Cd2SiO4 (cadmium orthosilicate) in P4122, (001) facet by ML-DFT (r2SCAN) → VBM depth below vacuum 5.69 eV
InP/In0.125Al0.6875Ga0.1875As0.875P0.125 on In0.9Ga0.1As(110) by ML-HSE06 + SOC (remark: this method failed a lab check) → ΔEc (In0.125Al0.6875Ga0.1875As0.875P0.125 relative to InP) 0.38 eV